| Formula | Space group | Method | Elastic stiffness C66 [GPa] |
|---|---|---|---|
| orthorhombic FeNiRhO4 (iron nickel rhodium oxide) | Imma | ML-r²SCAN+U | 54.7 |
| tetragonal LaRhIrSb2 (lanthanum rhodium iridium antimonide) | P4/nmm | ML-r2SCAN | 37.8 |
| tetragonal V2RhSi2 (vanadium rhodium silicide) | I4/mmm | ML-r2SCAN | 149.6 |
| monoclinic Sr3Ge8P14 | P2_1/c | ML-r2SCAN | 34.2 |
| orthorhombic Pb2GaO2(BO3) | Pbam | ML-r²SCAN+U | 30.8 |
| orthorhombic Sc6InS4 (scandium indium sulfide) | Cmcm | ML-r2SCAN | 76.0 |
| tetragonal MoSb (molybdenum antimonide) | I4_1md | ML-r2SCAN | 100.6 |
| HfTiC | C2/m | ML-r2SCAN | 63.9 |
| triclinic C30H26Cu3Cl4O10 | P-1 | ML-r²SCAN+rVV10 | 7.2 |
| Zr5SbP2 | I4/mcm | ML-r2SCAN | 90.1 |
| monoclinic TeS | C2 | ML-r²SCAN+rVV10 | 6.4 |
| orthorhombic LaRhGa2 intermetallic | Cmcm | ML-r2SCAN | 12.9 |